# Properties predicted by machine learning (not first-principles results)

Compound & Symmetry & System & Functional & Remark & Result \\
\hline
Os$_2$Sn$_2$Si & P4/nmm & - & ML-r2SCAN meta-GGA & - & bulk modulus 175 GPa \\
Ca$_6$Bi$_2$AsP & P2$_1$/c & $\mathrm{V_{P}}$ defect & ML-HSE06 hybrid DFT & further charges may be stable & transition level above valence band (+1/0) 1.4 eV \\
Nb5Ga12Bi3B2 & I-4 & - & ML-r2SCAN meta-GGA & - & estimated band gap 0.0 eV \\
GaAuPdSi & F-43m & - & ML-r2SCAN meta-GGA & - & estimated band gap 0.0 eV \\
LaAlCu$_7$Si$_2$Ni$_2$ & I-4m2 & (213) surface & ML-r2SCAN meta-GGA & - & work function 4.0 eV \\
CaAc2S4 & R-3m & (01-12) surface & ML-r2SCAN meta-GGA & - & ionization potential 5.1 eV \\
amorphous B53Si37Ta10 oxynitride with 47% N & - & - & ML-r2SCAN+rVV10 & a learned potential made the glass & Young's modulus 99 GPa \\
Am$_6$HfO$_{12}$ & Cmm2 & - & ML-HSE06 hybrid DFT & - & estimated band gap 0.2 eV \\